Machine-learning estimates, not calculations

| compound | symmetry | case | functional | remark | result |
|---|---|---|---|---|---|
| Y2O3 | Ia-3 | Na migration by the interstitial mechanism, bixbyite, charge +1 | ML-r²SCAN | - | migration barrier 1.27 eV |
| hexagonal La2O3 | - | sulfur-for-oxygen substitution paired with a gallium-for-lanthanum substitution | ML-HSE06 | shallow levels aren't counted | (6+/8+) transition level above the valence band 0.44 eV |